{"compound": "NiMg(CO₃)₂", "space_group": "R3̄", "method": "ML-DFT (r2SCAN)", "high-frequency dielectric constant": 3.13}